Output of a DFT surrogate for materials that may not exist (not simulated directly)

Q: What does ML-DFT (r2SCAN) give for NaY3Se4 (space group R-3m, #166)?
A: The formation energy from the elements is -2.0 eV/atom.

Q: What does ML-DFT (r2SCAN) give for In3N (space group Cmc21, #36)?
A: The formation energy from the elements is 0.0 eV/atom.

Task: estimate the ML-DFT-PBEsol result for Ni2PdSe4 (space group Fd-3m).
Answer: formation energy from the elements -0.4 eV/atom

Q: What does ML-DFT (r2SCAN) give for Mg2Ta3VO12 (space group P-31m, #162)?
A: The formation energy from the elements is -2.9 eV/atom.

Q: What does ML-DFT (r2SCAN) give for TiMnB4 (space group I4/mmm)?
A: The formation energy from the elements is -0.6 eV/atom.

Q: What does ML-r²SCAN+rVV10 give for ZnSnAsP (space group I212121, #24)?
A: The formation energy from the elements is -0.2 eV/atom.

Task: estimate the ML-vdW-DF3-opt2 result for GeC2Br2 (space group R-3, #148).
Answer: formation energy from the elements -0.1 eV/atom

Q: What does ML-DFT (r2SCAN) give for V5W2Al (space group I4/mmm, #139)?
A: The formation energy from the elements is -0.1 eV/atom.

Task: estimate the ML-DFT (r2SCAN) result for Eu4Y4CdNi6Hg (space group Pmm2, #25).
Answer: formation energy from the elements -0.3 eV/atom

Task: estimate the ML-r²SCAN+rVV10 result for Y8PdTe4Se3 (space group R-3m).
Answer: formation energy from the elements -1.7 eV/atom

Q: What does ML-DFT (r2SCAN) give for Ra2Ca2PdF8 (space group P4/mmm, #123)?
A: The formation energy from the elements is -3.6 eV/atom.

Task: estimate the ML-r²SCAN+rVV10 result for MgCdSe2 (space group Pna21, #33).
Answer: formation energy from the elements -1.1 eV/atom